Task: estimate the ML-DFT-r2SCAN result for amorphous MgO–Ga2O3–SiO2 (58.7 mol% MgO, 25 mol% Ga2O3, 16.2 mol% SiO2) (remark: a learned potential made the glass).
Answer: ε(0) 9.8

Q: What does ML-DFT-r2SCAN give for amorphous Al48Ge27Te14Ga11 oxide (remark: a learned potential made the glass)?
A: The ε(0) is 9.4.

Task: estimate the ML-DFT-r2SCAN result for amorphous TiO2-ZrO2-HfO2 (molar ratio 36:36:28) (remark: a learned potential made the glass).
Answer: ε(0) 23.9

Q: What does ML-DFT-r2SCAN give for amorphous Ge52Ga14Se34 (remark: a learned potential made the glass)?
A: The ε(0) is 19.4.

Task: estimate the ML-DFT-r2SCAN result for amorphous Al0.89Ca0.11O1.09N0.24 (remark: a learned potential made the glass).
Answer: ε(0) 9.3

Task: estimate the ML-DFT-r2SCAN result for amorphous Nb2O5–HfO2 (86.9 mol% Nb2O5, 13.1 mol% HfO2) (remark: a learned potential made the glass).
Answer: ε(0) 23.6

Q: What does ML-DFT-r2SCAN give for amorphous Zr0.88Al0.12O0.79N0.76 (remark: a learned potential made the glass)?
A: The ε(0) is 27.5.

Q: What does ML-DFT-r2SCAN give for amorphous Al71Ga15B14 oxynitride with 8% N (remark: a learned potential made the glass)?
A: The ε(0) is 8.5.

Q: What does ML-DFT-r2SCAN give for amorphous TiO2–SiO2–B2O3 (47.6 mol% TiO2, 46.6 mol% SiO2, 5.8 mol% B2O3) (remark: a learned potential made the glass)?
A: The ε(0) is 8.7.

Task: estimate the ML-DFT-r2SCAN result for amorphous TeO2–Nb2O5–La2O3 (76.5 mol% TeO2, 16.7 mol% Nb2O5, 6.8 mol% La2O3) (remark: a learned potential made the glass).
Answer: ε(0) 23.5

Q: What does ML-DFT-r2SCAN give for amorphous SiO2–Al2O3–GeO2 (80.9 mol% SiO2, 12.4 mol% Al2O3, 6.7 mol% GeO2) (remark: a learned potential made the glass)?
A: The ε(0) is 4.45.

Task: estimate the ML-DFT-r2SCAN result for amorphous HfO2–Al2O3–B2O3 (79.5 mol% HfO2, 10.8 mol% Al2O3, 9.6 mol% B2O3) (remark: a learned potential made the glass).
Answer: ε(0) 14.9

Q: What does ML-DFT-r2SCAN give for amorphous B2O3–GeO2–PbO (63.9 mol% B2O3, 27.9 mol% GeO2, 8.2 mol% PbO) (remark: a learned potential made the glass)?
A: The ε(0) is 4.59.

Task: estimate the ML-DFT-r2SCAN result for amorphous As32Sb4Se64 (remark: a learned potential made the glass).
Answer: ε(0) 12.1

Q: What does ML-DFT-r2SCAN give for amorphous As13Sb49Se20S18 (at.%) (remark: a learned potential made the glass)?
A: The ε(0) is 30.2.

Q: What does ML-DFT-r2SCAN give for amorphous Zn49Si24Sn15Al12 oxide (remark: a learned potential made the glass)?
A: The ε(0) is 10.1.